A fitted model's guesses for known or invented materials.

ML-r²SCAN on a learned potential's paths run on Cr1 Ru1 Ta2 [Fm3̄m], Ru vacancy migration, path: the easiest finished: diffusion barrier = 3.47 eV
ML-r²SCAN on a learned potential's paths run on Cu3 N12 Zr8 [R3̄m], Zr vacancy migration, path: the easiest finished: diffusion barrier = 2.00 eV
ML-HSE06 on a learned potential's paths run on Ca3 O6 Rh1 Sm1 [R3̄c], O vacancy migration, ion charge: -2, path: the easiest finished: diffusion barrier = 0.74 eV
ML-r²SCAN on a learned potential's paths run on ZrMn3Ga4 [Pm-3m], Ga migration by the vacancy mechanism, path: the easiest finished: diffusion barrier = 0.52 eV
ML-r²SCAN on a learned potential's paths run on O6 Pb1 Ta2 [Pm], Ta vacancy migration, ion charge: 3, path: the easiest finished: diffusion barrier = 3.13 eV
ML-r²SCAN on a learned potential's paths run on C1 Cd3 Y3 [Fd3̄m], Cd vacancy migration, path: the easiest finished: diffusion barrier = 0.59 eV
ML-HSE06 on a learned potential's paths run on Ga1 In1 P2 [I4̄2d], In vacancy migration, ion charge: 3, path: the easiest finished: diffusion barrier = 1.68 eV
ML-r²SCAN+rVV10 on a learned potential's paths run on Al7 Li8 Pu1 Te16 [I4̄2d], diffusion of interstitial Li, ion charge: 1, path: the easiest finished: diffusion barrier = 0.38 eV
ML-r²SCAN on a learned potential's paths run on O12 Si1 Sr4 Ti3 [I4mm], Sr vacancy migration, ion charge: 2, path: the easiest finished: diffusion barrier = 3.95 eV
ML-HSE06 on a learned potential's paths run on Hg5 I11 Tl1 [C2/m], I vacancy migration, ion charge: -1, path: the easiest finished: diffusion barrier = 0.74 eV
ML-HSE06 on a learned potential's paths run on CdV2O6 [C2/m], O migration by the vacancy mechanism, charge: -2, path: the easiest finished: diffusion barrier = 0.43 eV
ML-HSE06 on a learned potential's paths run on Be3 Cd1 O4 [R3m], diffusion of interstitial Cd, ion charge: 2, path: the easiest finished: diffusion barrier = 0.37 eV
ML-HSE06 on a learned potential's paths run on Cl2 Ni1 [R3̄m], diffusion of interstitial Ni, ion charge: 2, path: the easiest finished: diffusion barrier = 1.22 eV
ML-r²SCAN on a learned potential's paths run on CaTh2N2 [I4/mmm], N migration by the interstitial mechanism, path: the easiest finished: diffusion barrier = 0.98 eV
ML-r²SCAN on a learned potential's paths run on Cu2 Ge3 La1 [I4/mmm], diffusion of interstitial Ge, path: the easiest finished: diffusion barrier = 0.22 eV
ML-r²SCAN on a learned potential's paths run on Cu3 Ga4 Hf1 Ni2 Rh1 [P4mm], diffusion of interstitial Ni, path: the easiest finished: diffusion barrier = 0.56 eV